These calculated values have been blurred a little, so none is exact

When the interstitial Cl atom carrying total charge -1 in ZnSe (zinc-blende) is calculated with approximate HSE06, the migration barrier (in all three dimensions) is 0.46 eV.